film of RuIn3 (101) (P42/mnm) on CdS (110) (F-43m); ML-r2SCAN+rVV10 with HSE06 band edges; valence band lineup (RuIn3 measured from CdS): 1.64 eV
Fdd2 PtF4(100) on Fm-3m ZrO2(110), fit 2; ML-r2SCAN+rVV10 with HSE06 band edges; valence band lineup (PtF4 measured from ZrO2): -0.63 eV